non-crystalline Si0.74Y0.14Ti0.12OxNy (N/(N+O) = 0.29); ML-HSE06 (remark: a learned potential made the glass); estimated gap with tail states 3.4 eV
Mn2Pd5Al (Pbam); ML-r2SCAN; formation enthalpy -0.6 eV per atom